Predictions of a model fitted to DFT for possibly hypothetical materials:

| formula | symmetry | theory | result |
|---|---|---|---|
| LaBrCl2 | P2_1/m | ML-r2SCAN and r2SCAN+rVV10 | static relative permittivity 10.3 |
| La2Sr29O32 | Cmmm | ML-HSE06 | predicted E_g 4.65 eV |